Surrogate-model predictions for known or invented materials (not simulated directly).

With ML-r2SCAN+U, we obtain for Ba₂CaZn₃Cl₁₂ [#166] a predicted band gap of 4.89 eV.

With ML-r2SCAN meta-GGA, we obtain for ZrMnVSe₄ [#189] a predicted band gap of 0.00 eV.

With ML-r2SCAN+rVV10, we obtain for C₃₄H₂₀MgO₈ [#2] a predicted band gap of 2.41 eV.

With ML-r2SCAN meta-GGA, we obtain for LaIrAl [#189] a predicted band gap of 0.00 eV.

With ML-r2SCAN meta-GGA, we obtain for In₂W₄O₁₁ [#11] a predicted band gap of 0.08 eV.

With ML-r2SCAN+rVV10, we obtain for C4H5N2O3P [P21/c] a predicted band gap of 3.35 eV.

With ML-r2SCAN meta-GGA, we obtain for Ta₂VFeIr₂PtRh [#99] a predicted band gap of 0.00 eV.

Calculations on GaZnAsO [P4/nmm] with ML-r2SCAN meta-GGA yield a predicted band gap of 0.00 eV.